| Crystal | Functional | Remark | n-type SBH [eV] |
|---|---|---|---|
| monolayer WSSe (S side down) supported on NiAl(110) | ML-r2SCAN+rVV10 with HSE06 band edges | this method failed a lab check | 0.56 |
| monolayer HfSe₂ supported on 1T-TaSe₂ | ML-r2SCAN+rVV10 with HSE06 band edges | this method failed a lab check | 0.32 |
| monolayer MoS₂ supported on 1T-TaS₂ | ML-r2SCAN+rVV10 with HSE06 band edges | this method failed a lab check | 1.06 |
| monolayer ZrS₃ supported on PdBi₂ | ML-r2SCAN+rVV10 with HSE06 band edges | this method failed a lab check | 0.06 |
| monolayer PtSe₂ supported on Td-WTe₂ | ML-r2SCAN+rVV10 with HSE06 band edges | this method failed a lab check | 0.74 |
| monolayer PtS2 on NiAl(110) | ML-r2SCAN+rVV10 with HSE06 band edges | this method failed a lab check | 1.22 |
| monolayer MoS2 on Ta(111) | ML-r2SCAN+rVV10 with HSE06 band edges | this method failed a lab check | 0.70 |
| monolayer ZrS₃ supported on NbN(100) | ML-r2SCAN+rVV10 with HSE06 band edges | this method failed a lab check | 0.16 |